Wherever a method is named below, the value is a machine-learned estimate of what it would give, not a calculation or measurement. Some random noise has been added.

If you need the binding energy (energy cost of separating the pair) for neutral defects for a nearest-neighbor Zn(i)–Sb(Ca) pair in fluorite calcium fluoride, estimated HSE gives 0.92 eV.
For the E$_b$ (neutral pair from neutral constituents, positive means attraction) of a Br–Si defect pair (BrO–SiO) in anatase (TiO$_2$), estimated HSE yields about 0.1 eV.
When the (Fe_i + Ta_i) complex in ferroelectric orthorhombic hafnium(IV) oxide is treated with estimated HSE, the binding energy (positive if they attract) (between neutral defects) is about 0.8 eV.
Result for the Ti–Ag complex (Ti_In–Ag_i) in zinc-blende InP, estimated HSE level, binding energy (isolated defects minus complex) for neutral defects: about 0.58 eV.
The short answer is that the estimated HSE pair binding strength (energy by which the neutral pair lies below its separate neutral constituents) for one C atom in place of a host Se atom adjacent to the As-on-Mo substitution in MoSe₂ monolayer is about 1.1 eV.
Evaluating the binding energy of the complex for neutral pair from neutral constituents (energy released on pairing) for the scandium–tantalum complex (Sc(Ce)–Ta(Ce)) in fluorite ceric oxide with estimated HSE gives 0.75 eV.
Entry for the Zr–Ni complex (Zr_i–Ni_i) in wurtzite ZnO: estimated HSE association energy for neutral defects (energy cost of separating the pair) = about 0.9 eV.
The estimated HSE E$_b$ for neutral defects (positive if bound) for the Te$_{O}$–Si$_{O}$ pair in rutile GeO$_2$ (P4$_2$/mnm, tetragonal) is -1.07 eV.
Method: estimated HSE; property: complex binding energy (neutral pair from neutral constituents, energy released on pairing); structure: Te on As's site next to interstitial Ni in CuAu-I ordered InGaAs2 (P-4m2, an ordered alloy); value: 0.4 eV.
